{"compound": "amorphous Co56Ni27Al17", "method": "ML-r2SCAN", "remark": "a learned potential made the glass", "density [g/cm³]": 7.85}
{"compound": "amorphous In26.4Sn7.9Mg5.1O60.6", "method": "ML-r2SCAN+rVV10", "remark": "a learned potential made the glass", "density [g/cm³]": 6.49}
{"compound": "amorphous lanthanum-iron-cobalt (42 at.% La, 34 at.% Fe and 24 at.% Co)", "method": "ML-r2SCAN", "remark": "a learned potential made the glass", "density [g/cm³]": 6.81}
{"compound": "amorphous Ca46.6P1.9O51.5", "method": "ML-r2SCAN+rVV10", "remark": "a learned potential made the glass", "density [g/cm³]": 2.92}
{"compound": "amorphous zirconium-copper-phosphorus (64 at.% Zr, 19 at.% Cu and 17 at.% P)", "method": "ML-r2SCAN", "remark": "a learned potential made the glass", "density [g/cm³]": 6.56}
{"compound": "amorphous Al10.9Zr8.8Ti8.4Si7O64.9", "method": "ML-r2SCAN+rVV10", "remark": "a learned potential made the glass", "density [g/cm³]": 3.77}
{"compound": "amorphous Ge28Mg14S58", "method": "ML-r2SCAN+rVV10", "remark": "a learned potential made the glass", "density [g/cm³]": 2.99}
{"compound": "amorphous Sn40Co38In22 oxide", "method": "ML-r2SCAN+rVV10", "remark": "a learned potential made the glass", "density [g/cm³]": 6.42}
{"compound": "amorphous Ba62Ca30Mo8", "method": "ML-r2SCAN", "remark": "a learned potential made the glass", "density [g/cm³]": 3.90}
{"compound": "amorphous Zr54Ni46 oxide", "method": "ML-r2SCAN+rVV10", "remark": "a learned potential made the glass", "density [g/cm³]": 5.64}
{"compound": "amorphous In41Sn34As25 oxide", "method": "ML-r2SCAN+rVV10", "remark": "a learned potential made the glass", "density [g/cm³]": 6.16}
{"compound": "amorphous W94Ga6 oxide", "method": "ML-r2SCAN+rVV10", "remark": "a learned potential made the glass", "density [g/cm³]": 5.29}